Learned estimates of DFT results:

ML-r2SCAN+U gives LaVNiO3 (R3) (remark: without LO-TO splitting) a highest optical phonon frequency at Γ of 601 1/cm.
ML-r2SCAN+rVV10 gives In2TeS2 (I41md) a shear modulus G of 13.1 GPa.
ML-DFT (r2SCAN) predicts that Cs2AlHF4 (P4/mmm) has an effective mass of a hole (m*h) of 4.9 m_e.
ML-DFT (r2SCAN) predicts that LaBO3 (R-3c) has a shear modulus G of 38.5 GPa.
an ML model of the study of adsorption in HSE06 (starting from r2SCAN's structures) predicts that a (010)-oriented ScNO4 surface (C2/m) has a hydrogen adsorption energy calculated with the HSE06 hybrid functional of 0.37 eV.
ML-DFT (r2SCAN) gives a neutral Mg vacancy in Mg3RhY (Cmcm) (Mg-rich) a defect formation enthalpy ΔHf of 1.12 eV.
ML-DFT (PBEsol) predicts that a (11-20)-oriented Mn5Si8Ir2Ru6 surface (P3m1) has a surface energy of 2.18 J m⁻².
ML-DFT (r2SCAN) predicts that a (201)-oriented EuOsSi2 surface (P21/m) has a surface energy of 1.54 J m⁻².
ML-RPBE predicts that the (110) surface of Ta4GaB (P4/mcc) has an energy of carbon adsorption with the revised Perdew–Burke–Ernzerhof (RPBE) functional of 0.86 eV.
ML-DFT (r2SCAN) predicts that Sr2CrMoO6 (I4/m) has a bare plasma frequency ωpl of 2.09 eV.
ML-DFT (r2SCAN) predicts that a (211)-oriented Ba2MgAl7 surface (P-4m2) has a surface energy of 0.88 J m⁻².
ML-r2SCAN+rVV10 with HSE06 band edges predicts that HfSi(210) (Pnma)/NaCl(100) (Fm-3m) (remark: this method failed a lab check) has an n-type SBH of 2.13 eV.
ML-r2SCAN+rVV10 gives KPa2Fe3Se10 (Immm) a shear modulus G of 15.7 GPa.
ML-r2SCAN+rVV10 gives P63mc KSnAs(10-10) on F-43m ZnTe(110) (remark: this method failed a lab check) a W_sep of 0.42 J m⁻².
ML-HSE06 + SOC gives the InxGa1−xN (x = 0.1875)/In0.1875Al0.75Ga0.0625N interface grown on GaN(0001) (remark: this method failed a lab check) an Ev(In0.1875Ga0.8125N) - Ev(In0.1875Al0.75Ga0.0625N) of 0.50 eV.
ML-DFT (r2SCAN) gives amorphous (SiO2)0.824(Al2O3)0.1(Ta2O5)0.076 (remark: a learned potential made the glass) a formation energy per atom of -2.93 eV atom⁻¹.
ML-DFT (r2SCAN) gives BaSr4Ca11O16 (I4/mmm) a total (electronic + ionic) dielectric constant of 20.3.
ML-r2SCAN+rVV10 with HSE06 band edges gives the C_i defect in Sr2ZnBiP (P21/m) (at the defect's most favorable μ limit) (remark: further charges may be stable) a defect formation energy at mid-gap of 3.46 eV.
ML-DFT (r2SCAN) gives Zn and Ga on each other's sites in ZnGa (Cmcm) (charge: 0) an antisite pair formation energy (nearby sites) of 0.18 eV.
ML-DFT (r2SCAN) predicts that Li6IrRh3S2O15 (Fm-3m) has a high-frequency relative permittivity of 5.06.
ML-r2SCAN+rVV10 with HSE06 band edges predicts that CoAl(110) on Li3PO4(010) (lithiophosphate structure) has an n-type SBH of 4.24 eV.
ML-r2SCAN+U predicts that Nd3Ti3O8Se2 (P21/m) has an effective mass of a hole (m*h) of 19.6 m_e.
ML-r2SCAN+rVV10 with HSE06 band edges predicts that 1L MoS2 supported on NiSi2(111) (remark: this method failed a lab check) has an n-type SBH of 0.50 eV.
ML-r2SCAN+rVV10 gives BaZrO3(110) (Pm-3m) covered by Cr2AlC(0001) (P63/mmc) (remark: this method failed a lab check) a W_sep of 2.01 J m⁻².
ML-r2SCAN+rVV10 gives a bilayer of Li2TeO3 (remark: this method failed a lab check) a work of separation W_sep of 0.274 J m⁻².
ML-r2SCAN+rVV10 gives Si(111) (Fd-3m) covered by HfZrO4(110) (P-1) [baddeleyite (110)] (remark: this method failed a lab check) a W_sep of 1.69 J m⁻².
ML-r2SCAN+rVV10 with HSE06 band edges gives FePd(100) (P4/mmm)/Bi2Te2Se(0001) (R-3m) (remark: this method failed a lab check) an n-type SBH of -0.72 eV.
ML-HSE06 + SOC gives Si0.96875Ge0.03125/Ge0.96875Sn0.03125 on Si0.34375Ge0.65625(001) (remark: this method failed a lab check) an Ev(Si0.96875Ge0.03125) - Ev(Ge0.96875Sn0.03125) of -0.77 eV.
ML-r2SCAN with HSE06's shift gives amorphous Ge17Te70S13 (at.%) (remark: a learned potential made the glass; this method failed a lab check) a predicted Tauc gap of 0.68 eV.
ML-hybrid DFT (HSE06) gives the Zn_i defect in Ca15Mn3Zn5O26 (P21) (remark: further charges may be stable) a donor level (+/0) above Ev of 2.84 eV.
ML-hybrid DFT (HSE06) predicts that Ca2TiV2Se6 (C2) has a predicted Eg of 1.17 eV.
ML-RPBE gives a (201)-oriented BaScMn3Cu2P4 surface (P4/mmm) an energy of oxygen adsorption with the revised Perdew–Burke–Ernzerhof (RPBE) functional of -0.60 eV.